InAu gate electrode on a-HfO$_{2}$, with 7 interfacial O atoms per nm² / ML-r2SCAN (remark: a learned potential made the glass) / work of separation W$_{sep}$ without relaxation: 3.22 J m⁻²
K(110)/β-YF3-structured YF$_{3}$(001) stack / ML-r2SCAN+rVV10 (remark: this method failed a lab check) / interface separation energy: 0.53 J m⁻²
intermetallic YZrPd$_{2}$ (No. 38) / ML-r2SCAN / compression modulus: 113 GPa
K3YBi2Se6 (C2/m), neutral Se vacancy, Se-rich / ML-r2SCAN+rVV10 / ΔE$_{f}$: 3.06 eV
CuS/In$_{2}$AsP(001) Schottky junction / ML-r2SCAN / interfacial energy: 0.28 J m⁻²
yttrium bismuth oxide Y$_{3}$BiO$_{3}$ (No. 12), O-on-Bi antisite defect (OBi) / ML-r2SCAN with HSE06 band edges (remark: further charges may be stable) / (+/0) thermodynamic transition level above the valence band edge: 0.19 eV
amorphous Si64La36 oxide / ML-r2SCAN (remark: a learned potential made the glass) / form. energy: -3.23 eV per atom
NiAl(110) on PbWO4(001) (scheelite structure) / ML-r2SCAN+rVV10 (remark: this method failed a lab check) / interface separation energy: 0.64 J m⁻²
amorphous Te61Co39 oxide / ML-r2SCAN (remark: a learned potential made the glass) / total dielectric constant (electronic + ionic): 17.9
amorphous silicon magnesium oxide (Mg/(Si+Mg) = 0.44) / ML-r2SCAN+rVV10 (remark: a learned potential made the glass) / modulus of elasticity in tension: 90 GPa
Ga$_{0.9375}$Al$_{0.0625}$Sb–In$_{0.375}$Al$_{0.625}$As$_{0.4375}$Sb$_{0.5625}$ heterointerface, (110) orientation, at the in-plane lattice constant of GaAs$_{0.375}$Sb$_{0.625}$ / ML-HSE06+SOC (remark: this method failed a lab check) / valence band offset E$_{v}$(first layer) − E$_{v}$(second layer): 0.51 eV
Y(0001)/fluorite-structured CaF$_{2}$(110) stack / ML-r2SCAN+rVV10 with HSE06 band edges / n-type barrier height: 2.15 eV
amorphous CuH (atomic ratio Cu:H = 75:25) / ML-r2SCAN (remark: a learned potential made the glass) / mass per unit volume: 7.55 g/cm^3
amorphous As–Te–Se (17 at.% As, 21 at.% Te and 62 at.% Se) / ML-r2SCAN+D3 (remark: a learned potential made the glass) / form. energy: 0.06 eV per atom
magnesium zinc selenide MgZn$_{4}$Se$_{5}$ (No. 156), at T = 300 K / ML-r2SCAN+rVV10 / isotopically pure lattice thermal conductivity: 12.8 W/m-K
CsPt2 (Fd-3m) / ML-r2SCAN / intrinsic resistivity at 300 K: 32.6 micro-ohm cm